ML estimates (not first-principles results):

Calculations on CeS2Br2 (C2/m) with ML-r2SCAN+rVV10 yield a CBM effective mass of 48 m_0. Calculations on C14H9BrN2O2 (P21) with ML-r2SCAN+rVV10 yield a CBM effective mass of 7.1 m_0. Calculations on C18H10N2S2 (P-1) with ML-r2SCAN+rVV10 yield a CBM effective mass of 4.2 m_0. With ML-r2SCAN+rVV10, we obtain for Rb3Bi3US8 (rubidium bismuth uranium sulfide) (R-3m) a CBM effective mass of 6.8 m_0.